V4Ru3Ag [Cc] was studied in ML-r²SCAN, where its logarithmic derivative of the magnetic moment with respect to volume equals 5.1.
Co3Fe2Ge2 [R-3m] was studied in ML-r²SCAN, where its logarithmic derivative of the magnetic moment with respect to volume equals 0.7.
Within ML-r2SCAN+U, Sc9V6C5O10 [Cmcm] is found to have a logarithmic derivative of the magnetic moment with respect to volume of 1.4.
NaCu3O6 [R-3] was studied in ML-r²SCAN, where its logarithmic derivative of the magnetic moment with respect to volume equals 0.0.
Within ML-r²SCAN, PrFeGe2 [C2/m] (remark: 4f moments left out) is found to have a logarithmic derivative of the magnetic moment with respect to volume of 1.2.
Within ML-r²SCAN, Mn2NiInN [P4/mmm] is found to have a logarithmic derivative of the magnetic moment with respect to volume of 0.8.
BaBe5ZnIn3Co3 [R3m] was studied in ML-r²SCAN, where its logarithmic derivative of the magnetic moment with respect to volume equals 2.2.
La3Co4Ga2 [C2/m] was studied in ML-r²SCAN, where its logarithmic derivative of the magnetic moment with respect to volume equals 1.2.
CoRhAs [Pnma] was studied in ML-r²SCAN, where its logarithmic derivative of the magnetic moment with respect to volume equals 3.0.
Within ML-r²SCAN, Ag2Cr2SiS6 [C2/m] is found to have a logarithmic derivative of the magnetic moment with respect to volume of 0.2.
Within ML-r2SCAN+U, MnTi2NbO8 [Cmmm] is found to have a logarithmic derivative of the magnetic moment with respect to volume of 0.3.
Within ML-r²SCAN, Ba6RaSrOs2O12 [R-3c] is found to have a logarithmic derivative of the magnetic moment with respect to volume of 0.1.